# Approximate values from a learned model for materials that may not exist

tetragonal K5Te3 (I4/m, No. 87)
functional: ML-r²SCAN and r²SCAN+rVV10
optical dielectric constant: 4.15

monoclinic K3O24Sr2TaZr9 (C2, No. 5)
functional: ML-r2SCAN meta-GGA
optical dielectric constant: 3.91

rhombohedral AsBiO6RaSr (R3, No. 146)
functional: ML-HSE06 hybrid DFT
optical dielectric constant: 4.72

triclinic La2O21S6 (P-1, No. 2)
functional: ML-r2SCAN meta-GGA
optical dielectric constant: 2.58

Li3LaNb3B2O11 (P-1)
functional: ML-r2SCAN meta-GGA
optical dielectric constant: 5.70

monoclinic GaNa5S4 (P21/m, No. 11)
functional: ML-HSE06 hybrid DFT
optical dielectric constant: 3.56

Al10CdGaSiB3P16 (P-1)
functional: ML-r²SCANh
optical dielectric constant: 8.1

InTi2O5 (P2/m)
functional: ML-HSE06 hybrid DFT
optical dielectric constant: 5.17

monoclinic InK3P2 (C2/c, No. 15)
functional: ML-r²SCAN and r²SCAN+rVV10
optical dielectric constant: 5.82

BiCoTeO6 (P-31c)
functional: ML-r2SCAN meta-GGA
optical dielectric constant: 5.58

V4Zn5CdO16 (Cmcm)
functional: ML-r2SCAN meta-GGA
electronic part of the relative permittivity at the r²SCAN level: 4.33

tetragonal Cd4MgO5 (I4/m, No. 87)
functional: ML-HSE06 hybrid DFT
optical dielectric constant: 4.70

orthorhombic ClF3RbSb (Pbca, No. 61)
functional: ML-r2SCAN meta-GGA
optical dielectric constant: 2.59

triclinic C13H13NO3S (P-1, No. 2)
functional: ML-HSE06 hybrid DFT
optical dielectric constant: 2.85

orthorhombic AlH5Sr (Pnma, No. 62)
functional: ML-r2SCAN meta-GGA
optical dielectric constant: 4.05

triclinic Br3Cl4F2Fr3 (P-1, No. 2)
functional: ML-r²SCAN and r²SCAN+rVV10
optical dielectric constant: 3.21

rhombohedral LiLuSTe (R3m, No. 160)
functional: ML-r2SCAN meta-GGA
electronic part of the relative permittivity at the r²SCAN level: 6.43

orthorhombic Al2FeGaO6 (Pna21, No. 33)
functional: ML-r2SCAN meta-GGA
electronic part of the relative permittivity at the r²SCAN level: 4.01

Y6Mg3TiO14 (P-6)
functional: ML-r2SCAN meta-GGA
optical dielectric constant: 3.80

triclinic NdO7PtTiY (P-1, No. 2)
functional: ML-r2SCAN meta-GGA
electronic part of the relative permittivity at the r²SCAN level: 5.97

monoclinic Cl4F2K2V (C2/m, No. 12)
functional: ML-r²SCAN+U+rVV10 and HSE06
optical dielectric constant: 2.76

orthorhombic Al2O5Sn (Cmcm, No. 63)
functional: ML-r2SCAN meta-GGA
optical dielectric constant: 3.24

tetragonal GeP4SiZn2 (I-4, No. 82)
functional: ML-HSE06 hybrid DFT
optical dielectric constant: 9.4

orthorhombic Dy2HfO5 (Pnma, No. 62)
functional: ML-r2SCAN meta-GGA
optical dielectric constant: 4.12

orthorhombic Ca3S2Se (Immm, No. 71)
functional: ML-HSE06 hybrid DFT
optical dielectric constant: 4.64

tetragonal GeK2MgTe4 (I-42m, No. 121)
functional: ML-r2SCAN meta-GGA
electronic part of the relative permittivity at the r²SCAN level: 6.22

Mg10Zn10As6OSe24Te (P3)
functional: ML-r2SCAN meta-GGA
electronic part of the relative permittivity at the r²SCAN level: 6.35

rhombohedral AlFeLa2O6 (R32, No. 155)
functional: ML-r2SCAN meta-GGA
optical dielectric constant: 5.16

rhombohedral B3Mg2O14Sb3 (R-3m, No. 166)
functional: ML-HSE06 hybrid DFT
optical dielectric constant: 3.22

monoclinic Br2Pb2Te (C2/m, No. 12)
functional: ML-HSEsol
optical dielectric constant: 7.46

monoclinic LaO12Sc4Y3 (Pm, No. 6)
functional: ML-r2SCAN meta-GGA
optical dielectric constant: 4.42

orthorhombic AsMg2O6Sc (Cmcm, No. 63)
functional: ML-r2SCAN meta-GGA
optical dielectric constant: 3.16